- Be₇Si₂O₁₁ [#33], (120) face: ML-RPBE adsorption energy of H by RPBE 1.24 eV
- BiSr₂LiSe [#11], (011) face: ML-RPBE adsorption energy of CH3 by RPBE 1.18 eV
- Au₁₂GaAlBa₂ [#90], (001) face: ML-RPBE adsorption energy of OOH by RPBE 2.84 eV
- Ga₂MnS₄ [#121], (001) face: an ML model of the study of adsorption in HSE06+D4 (starting from r2SCAN's structures) adsorption energy of CO by HSE06+D4 -0.42 eV